Surrogate-model predictions

[estimated r2SCAN+rVV10] film of SnF3(111) on BaCO3(001): separation work = 0.65 J/m^2
[estimated r2SCAN+rVV10] film of AuSn(0001) on PdCu3(110): separation work = 2.92 J/m^2
[estimated r2SCAN+rVV10] film of Ta2C(0001) on TaC(100): separation work = 4.03 J/m^2
[estimated r2SCAN+rVV10] film of BaS(100) on BaHI(001): separation work = 0.33 J/m^2
[estimated r2SCAN+rVV10] MoO2(100) (tugarinovite type)–Re(0001) interface (remark: this method has passed no lab check, and failed one on pairs that react): ideal work of separation (W_sep) = 2.13 J/m^2
[estimated r2SCAN+rVV10] film of TiSi2(010) [Cmcm] on MgIn2S4(100) (remark: this method failed a lab check: work of separation): separation work = 1.63 J/m^2
[estimated r2SCAN+rVV10] film of trigonal GeO2(10-11) on NaCl(110): separation work = 0.69 J/m^2
[estimated r2SCAN+rVV10] film of In(110) on Pt(110): separation work = 3.83 J/m^2
[estimated r2SCAN+rVV10] film of FeRh(110) on TiAlN2(001) [rock salt (100)]: separation work = 2.93 J/m^2
[estimated r2SCAN+rVV10] film of LaMg3(111) on RbCaF3(110) (remark: this method failed a lab check: work of separation): separation work = 0.73 J/m^2
[estimated r2SCAN+rVV10] SrMoO4(001) (scheelite type)–La(001) interface (remark: this method failed a lab check: a work of adhesion's change between two substrates): ideal work of separation (W_sep) = 1.36 J/m^2
[estimated r2SCAN+rVV10] P21/c MoO2(100) on P6/mmm YbSi2(10-11): separation work = 1.51 J/m^2
[estimated r2SCAN+rVV10] P-3m1 Sm2O2S(0001) on Pna21 MgGeN2(100): separation work = 1.54 J/m^2
[estimated r2SCAN+rVV10] film of Bi(0001) on PdSe(100) (remark: this method failed a lab check: work of separation): separation work = 0.79 J/m^2
[estimated r2SCAN+rVV10] film of NbPd3(001) on AcCl3(10-10) (remark: this method failed a lab check: work of separation): separation work = 0.71 J/m^2
[estimated r2SCAN+rVV10] film of Fe3Al(100) on RbLuSe2(0001) (remark: this method failed a lab check: work of separation): separation work = 0.32 J/m^2
[estimated r2SCAN+rVV10] Pm-3m NbRh3(100) on P6/mmm VB2(10-11): separation work = 4.48 J/m^2
[estimated r2SCAN+rVV10] film of Fe(110) on Co2Si(100): separation work = 4.58 J/m^2
[estimated r2SCAN+rVV10] film of Nb21S8(100) on TaS2(0001): separation work = 2.21 J/m^2
[estimated r2SCAN+rVV10] Fm-3m LaTe(100) on P6/mmm SrPd5(10-10): separation work = 2.72 J/m^2
[estimated r2SCAN+rVV10] film of Nb2C(100) on Pr2O2Se(01-11) (remark: this method failed a lab check: work of separation): separation work = 1.92 J/m^2
[estimated r2SCAN+rVV10] SiC(10−10) (4H structure)–Ca(001) interface (remark: this method failed its lab check): ideal work of separation (W_sep) = 2.67 J/m^2
[estimated r2SCAN+rVV10] film of ScAl3(111) on Ta2AlC(0001): separation work = 4.04 J/m^2
[estimated r2SCAN+rVV10] Si2N2O(110) (sinoite type)–La(111) interface (remark: this method failed its lab check): ideal work of separation (W_sep) = 2.6 J/m^2
[estimated r2SCAN+rVV10] film of ZrS(001) on InP(100) (remark: this method failed a lab check: work of separation): separation work = 0.85 J/m^2
[estimated r2SCAN+rVV10] film of MnF2(101) on Mg2PN3(100): separation work = 1.75 J/m^2
[estimated r2SCAN+rVV10] film of YMg(100) on Cs2S3(010) (remark: this method failed a lab check: work of separation): separation work = 2.69 J/m^2
[estimated r2SCAN+rVV10] film of NbPd3(101) on Sr(10-11): separation work = 2.7 J/m^2
[estimated r2SCAN+rVV10] Im-3m Nb(110) on P41212 TeO2(101) (remark: this method failed a lab check: work of separation): separation work = 3.68 J/m^2
[estimated r2SCAN+rVV10] film of Fe3Al(100) on Sr(10-11): separation work = 1.81 J/m^2
[estimated r2SCAN+rVV10] film of HfTe2(0001) on Ag2GeS3(110) (remark: this method failed a lab check: work of separation): separation work = 0.25 J/m^2
[estimated r2SCAN+rVV10] film of Fe3C(110) on ScSe(100): separation work = 2.12 J/m^2